Estimated by a model fitted to DFT

film of C11b TaNi2(001) on tetragonal Mo2B(001) / ML-estimated r2SCAN+rVV10 / interfacial work of separation 4.87 J/m^2
film of hexagonal SrPd5(10-10) on tetragonal TaRu(101) / ML-estimated r2SCAN+rVV10 / interfacial work of separation 4.46 J/m^2
I41/amd Sn(100) on Pnma Rb2ZnCl4(001) / ML-estimated r2SCAN+rVV10 (remark: this method failed a lab check: work of separation) / interfacial work of separation 0.23 J/m^2
film of cubic ThO2(111) on β-BaO2H2(001) / ML-estimated r2SCAN+rVV10 / interfacial work of separation 0.97 J/m^2
film of orthorhombic Ti3B4(001) on rhombohedral perovskite CsGeI3(11-20) / ML-estimated r2SCAN+rVV10 (remark: this method failed a lab check: work of separation) / interfacial work of separation 1.53 J/m^2
film of cubic RuAl(110) on monoclinic Ba2ZnO3(010) / ML-estimated r2SCAN+rVV10 (remark: this method failed a lab check: work of separation) / interfacial work of separation 0.83 J/m^2
film of cubic FeCo(110) on trigonal ThCu2P2(10-11) / ML-estimated r2SCAN+rVV10 (remark: this method failed a lab check: work of separation) / interfacial work of separation 2.85 J/m^2
film of hexagonal SrPd5(10-10) on α-Tl(10-11) / ML-estimated r2SCAN+rVV10 / interfacial work of separation 2.68 J/m^2
Fm-3m Pt(100) on Pm-3m AuZn(111) / ML-estimated r2SCAN+rVV10 / interfacial work of separation 3.73 J/m^2
film of cubic Laves phase MgCu2(100) on tetragonal Ba3SiO5(001) / ML-estimated r2SCAN+rVV10 (remark: this method failed a lab check: work of separation) / interfacial work of separation 1.13 J/m^2
Pm-3m ScPd3(100) on P6/mmm LaZn5(0001) / ML-estimated r2SCAN+rVV10 / interfacial work of separation 3.49 J/m^2
Pm-3m Ti3AlN(110) on Fd-3m ZnCr2O4(100) / ML-estimated r2SCAN+rVV10 (remark: this method failed a lab check: work of separation) / interfacial work of separation 4.3 J/m^2
film of B1 ErAs(100) on monoclinic NdS2(100) / ML-estimated r2SCAN+rVV10 (remark: this method failed a lab check: work of separation) / interfacial work of separation 1.48 J/m^2
film of CsCl-type HoMg(100) on hexagonal TaB2(0001) / ML-estimated r2SCAN+rVV10 / interfacial work of separation 4.02 J/m^2
film of cubic V3Si(100) on orthorhombic AlTaO4(010) / ML-estimated r2SCAN+rVV10 (remark: this method failed a lab check: work of separation) / interfacial work of separation 2.16 J/m^2
film of hexagonal Pm(0001) on hexagonal MoS2(0001) / ML-estimated r2SCAN+rVV10 (remark: this method failed a lab check: work of separation) / interfacial work of separation 1.66 J/m^2